Machine-learning estimates, not calculations

crystal & space group & system & theory & result \\
\hline
diamond cubic Si & Fd-3m & interstitial F next to interstitial Li & ML-hybrid DFT (HSE06) & pairing energy (> 0 is attractive) for $\mathrm{F_{i}}^{-}$ + $\mathrm{Li_{i}}^{+}$ ⇌ ($\mathrm{F_{i}}$-$\mathrm{Li_{i}}$)$^{0}$ 0.89 eV \\
HfZrO$_4$ & Pc, monoclinic & Be–La defect pair (BeZr–LaZr), ordered alloy structure & surrogate hybrid DFT (HSE06) & pairing energy (> 0 is attractive) for $\mathrm{Be_{Zr}}^{+}$ + $\mathrm{La_{Zr}}^{0}$ ⇌ ($\mathrm{Be_{Zr}}$-$\mathrm{La_{Zr}}$)$^{+}$ 1.56 eV \\